Rough figures, taken from calculations and perturbed at random

baddeleyite-type HfO2, Y–Sc complex (Y_{Hf}–Sc_{Hf}) by approximate HSE06 → binding energy (positive if they attract) (Sc_Hf(0) + Y_Hf(0) → Sc_Hf–Y_Hf(0)) 0.74 eV